Estimates, from a fitted model

For each compound: ML-estimated enthalpy of formation [eV/atom]; ML-estimated melting point [kelvin]
thallium(III) oxide fluoride | -1.34 1100
CsAgS | -0.83 940
Cl2SO3 | -0.67 210
Pd2Se | -0.25 1200
Li3Sc3Cd2C2O12 | -2.53 1500
Li6MgSn2Br16 | -1.38 600
copper monofluoride | -1.20 870
W2.1Pt1.9 | -0.24 2600
HfNi2Pt | -0.77 1900
TiInCo2 | -0.35 1600
BaFeO2 | -2.25 1800
EuGaI5 | -1.15 700
Ba2AlSbO6 | -2.87 2000
BaYb6B2O13 | -3.52 2200
thallium hexafluorogermanate | -2.35 680
zirconium nitride fluoride | -2.80 2100